Estimated by a model fitted to DFT

crystal & functional & remark & result \\
\hline
P6322 Ni3N(10-11) on P6/mmm YSi2(10-10) & ML-r2SCAN+rVV10 & - & work per unit area to separate the interface into two free surfaces 4.28 J/m² \\
Pnma SrRuO$_3$(100) on Pm$\bar{3}$m BaMoO$_3$(110) & ML-r2SCAN+rVV10 & - & work per unit area to separate the interface into two free surfaces 3.7 J/m² \\
P$\bar{3}$m1 Ti$_2$O(10$\bar{1}$0) on Cmcm ScGe(111) & ML-r2SCAN+rVV10 & - & work per unit area to separate the interface into two free surfaces 3.27 J/m² \\
Pm$\bar{3}$m ScPt$_3$(110) on P4/nmm AgLaOS(001) & ML-r2SCAN+rVV10 & this method failed a lab check: work of separation & work per unit area to separate the interface into two free surfaces 2.28 J/m² \\
P6$_3$mc CdSe(10$\bar{1}$0) on P4$_2$/mmc PtS(101) & ML-r2SCAN+rVV10 & - & work per unit area to separate the interface into two free surfaces 1.16 J/m² \\
Pnnm PtO2(110) on Pa-3 MgSe2(110) & ML-r2SCAN+rVV10 & - & work per unit area to separate the interface into two free surfaces 2.41 J/m² \\
AgMg(110) on HfSi2(111) (C49 structure) & ML-r2SCAN+rVV10 & this method has passed no lab check, and failed one on pairs that react & reversible work per unit area to separate the interface into two free surfaces 1.99 J/m² \\
Pm$\bar{3}$m MgPd(111) on Fm$\bar{3}$m TaC(100) & ML-r2SCAN+rVV10 & - & work per unit area to separate the interface into two free surfaces 2.23 J/m² \\
Fd$\bar{3}$m Si(111) on Fm$\bar{3}$m Na$_2$S(111) & ML-r2SCAN+rVV10 & - & work per unit area to separate the interface into two free surfaces 0.58 J/m² \\
Pnma Fe$_3$C(010) on P6$_3$/mmc Ti$_2$GaN(0001) & ML-r2SCAN+rVV10 & - & work per unit area to separate the interface into two free surfaces 4.92 J/m² \\
C2/c Cu$_6$Sn$_5$(100) on Pm$\bar{3}$m YPt$_3$(110) & ML-r2SCAN+rVV10 & - & work per unit area to separate the interface into two free surfaces 3.26 J/m² \\
P4$_2$/mnm IrO$_2$(101) on Pmc2$_1$ AlInN$_2$(110) [wurtzite (10-10)] & ML-r2SCAN+rVV10 & this method failed a lab check: work of separation & work per unit area to separate the interface into two free surfaces 1.7 J/m² \\
Na(110) coating on CaWO$_4$(001) (scheelite structure) & ML-r2SCAN+rVV10 & this method failed a lab check: a work of adhesion's change between two substrates & reversible work per unit area to separate the interface into two free surfaces 0.53 J/m² \\
P212121 KAs(001) on Pnma Ca2Si(100) & ML-r2SCAN+rVV10 & - & work per unit area to separate the interface into two free surfaces 0.68 J/m² \\
P63/mmc Ti2AlN(10-10) on P6/mmm NbB2(10-11) & ML-r2SCAN+rVV10 & - & work per unit area to separate the interface into two free surfaces 1.91 J/m² \\
Fd$\bar{3}$m YNi$_2$(111) on Pm$\bar{3}$m HoRh(110) & ML-r2SCAN+rVV10 & - & work per unit area to separate the interface into two free surfaces 2.73 J/m² \\